According to ML-r2SCAN+rVV10 shifted to the HSE06 gap, Fr2ClI4 in P4/mmm has a long-wavelength Δn of 1.24.

At the ML-r2SCAN level, Ca6ZrO8 (calcium zirconium oxide) in Fm-3m (at 300 kelvin) shows a phonon frequency below which 50% of the heat is carried of 79.3 1/cm.

According to ML-r2SCAN+rVV10, Li2RhN in P4/mmm has a CIELAB lightness L* of 80.8.

At the ML-r2SCAN level, the Ca-Mg-Al compound CaMg2Al9 in R-3m shows a smallest intraband plasma frequency of 5.83 eV.

At the ML-r2SCAN level, WTiCaBa3O9 in P6_3mc shows an ab-plane effective electron mass of 1.65 mₑ.

At the ML-r2SCAN level, a neutral Mn vacancy defect (VMn) in Mn-Co-In compound Mn2CoIn in F-43m (in the manganese-rich limit) shows a defect formation energy (no ionic relaxation) of 1.15 eV.

At the ML-r2SCAN+U shifted to the HSE06 gap level, Mg2CoTa2O8 (magnesium cobalt tantalum oxide) in C2/c shows a direct absorption edge (α = 1 μm⁻¹) of 4.74 eV.

At the ML-r2SCAN+U level, Cr4Te5La3 in P-1 shows a hole density-of-states effective mass of 3.47 mₑ.

According to ML-r2SCAN, the Zr-Y-Zn compound Zr3Y2Zn3 in Immm has a sound velocity vT (shear mode) of 2.49 km/s.

At the ML-HSE06 level, Ba3Cu2Cd2P4 in P-3m1 shows a refractive index of 3.10.

According to ML-r2SCAN+U, MgNi3F8 in C222 has a universal anisotropic index of 0.88.

According to ML-r2SCAN shifted to the HSE06 gap, Bi2HoO4F in P4/mmm has a refractive index n (λ → ∞) of 2.18.